## tetragonal Al1 Bi1 Hf1 O4 S1 (No. 82)
ML-r2SCAN results
electronic dielectric permittivity ε_el (r2SCAN meta-GGA): 6.08

## Rb6SrHfMo2O12 (P21/m)
ML-HSE06 results
ε_∞: 2.95

## orthorhombic Ga1 N2 Sc1 (No. 70)
ML-r2SCAN results
ε_∞: 7.47

## tetragonal Be1 Hg1 Te4 Zn2 (No. 121)
ML-HSE06, on the structure from r2SCAN results
ε_∞ (HSE06): 7.96